# Neural-network predictions for possibly hypothetical materials (not simulated directly)

formula	space group	method	intensity reflection coefficient at 450 nm [%]
Rh4InP3	Pm	ML-r²SCAN	48.1
Th2Ir4Ge3Si	P-4m2	ML-r²SCAN	44.3
Au5 Si2 Sn2	Cmce	ML-r²SCAN	64.9
Ba4 Bi4 Pd3 S3	Cmm2	ML-r²SCAN	34.0
Ga1 Mn3	Fm$\bar{3}$m	ML-r²SCAN	38.3
Al5 Ru1 Sc1	P4/mmm	ML-r²SCAN	47.5
BaMg4Zn5	P4/mmm	ML-r²SCAN	75.6
Co2 Hf7 Sn2	Imm2	ML-r²SCAN	46.7
Ge1 Mn1 Pa1	C2/m	ML-r²SCAN	49.8
Al12 Mg1 Sc3	Cmmm	ML-r²SCAN	66.3
Cu2 Ga1 Zn1	Pmmn	ML-r²SCAN	64.5
Y2MgCu2	Cmmm	ML-r²SCAN	48.3
Ce4 Se1 Te2 Y1	P2/m	ML-r²SCAN	29.9
HfSc3FeSiN3	Amm2	ML-r²SCAN	38.4
S2 Sc3 Se2 Si2 Zr3	C2/c	ML-r2SCAN+rVV10	37.5
Ru6 Ta1 V3	P2$_{1}$/m	ML-r²SCAN	65.0
Al7 Pt2 Rh12	P$\bar{6}$	ML-r²SCAN	58.3
Co2 Ga1 Zn1	Fm$\bar{3}$m	ML-r²SCAN	45.2
Ba4CaZn3	Pmmm	ML-r²SCAN	54.4
Sr1 Zn2 Zr1	P$\bar{3}$m1	ML-r²SCAN	48.2
Ag10 Bi5 Ga16 Zn4	C2/m	ML-r²SCAN	74.8
As1 Ca2 Rh2	C2/c	ML-r²SCAN	46.0
Ti8CrSb2	Immm	ML-r²SCAN	52.1
Ga7 La3 Pt4	C2/m	ML-r²SCAN	52.1
Al6 Cu6 Pd1	R3	ML-r²SCAN	64.0
Ag1 Ge3 V12	Pmmm	ML-r²SCAN	57.0
Ba2Pd6MgBi	P3	ML-r²SCAN	49.1
In1 K8 Te6	I$\bar{4}$2m	ML-r2SCAN+rVV10	18.0
Co3 Ni4	I4/mmm	ML-r²SCAN	64.1
Au1 Pt1 Sr4	Pbcm	ML-r²SCAN	46.3
Ni1 Ru1 Y2 Zn1	Imm2	ML-r²SCAN	52.5
Al3Co2B2N3	I4/mmm	ML-r²SCAN	32.7